Compound; Method; Remark; W_sep [J/m²]
NbTe2I2 bilayer; ML-r2SCAN+rVV10; this method failed a lab check; 0.24